La3Ge (space group Pm-3m); ML-DFT-r2SCAN; shear-wave speed cs: 1.85 km/s
SSe (space group Fddd); ML-DFT-r2SCAN; shear-wave speed cs: 1.39 km/s
Mg8Se7Te (space group F-43m); ML-DFT-r2SCAN; shear-wave speed cs: 2.28 km/s
In3NiPd2 (space group P-4m2); ML-DFT-r2SCAN; shear-wave speed cs: 1.82 km/s
CoCuS2 (space group Pmna); ML-DFT-r2SCAN; shear-wave speed cs: 2.56 km/s
Ba2GeO4 (space group Fd-3m); ML-DFT-r2SCAN; shear-wave speed cs: 2.39 km/s
Au2Ba3Ni2 (space group C2/m); ML-DFT-r2SCAN; shear-wave speed cs: 1.41 km/s
Dy3Hg2Sb4 (space group C2/m); ML-r2SCAN+rVV10; shear-wave speed cs: 1.70 km/s
Co5O8Y (space group R-3m); ML-r2SCAN+U; shear-wave speed cs: 3.43 km/s
AlSiTc5 (space group P4/mmm); ML-DFT-r2SCAN; shear-wave speed cs: 3.40 km/s
La2Rh3Al (space group R-3m); ML-DFT-r2SCAN; shear-wave speed cs: 2.10 km/s
AuMg2Y (space group Cmcm); ML-DFT-r2SCAN; shear-wave speed cs: 2.04 km/s